# Approximate values from a learned model for materials that may not exist (not simulated directly)

Calculations on clinopyroxene LiCrGe2O6 [#14] with ML-r2SCAN+U yield a formation energy of -2.13 eV/atom. Calculations on BiTa(P2O7)2 [#14] with ML-r2SCAN meta-GGA yield a formation energy of -2.39 eV/atom. With ML-r2SCAN meta-GGA, we obtain for Mg3AlHf6O [#160] a formation energy of -0.52 eV/atom. With ML-r2SCAN meta-GGA, we obtain for Rb2Au2Zn [#71] a formation energy of -0.25 eV/atom.